Machine-learning estimates, not calculations

surrogate HSE06 run on monoclinic HfO2, F interstitial paired with an extra, interstitial Fe atom (remark: shallow levels aren't counted) finished: energy of the +2/+1 transition above the valence band top = 2.05 eV
ML-HSE06 run on α-Al2O3, one P atom in place of a host O atom with a single Na interstitial as its nearest neighbour (remark: shallow levels aren't counted) finished: E(0/-2) − E_VBM = 7.84 eV